# ML estimates for known or invented materials

Formula; Symmetry; Functional; Mean κ_lat at 300 K with no phonon–isotope scattering (r2SCAN phonon BTE) [W/(m K)]
RhSbO4; P2/c; ML-r2SCAN meta-GGA; 33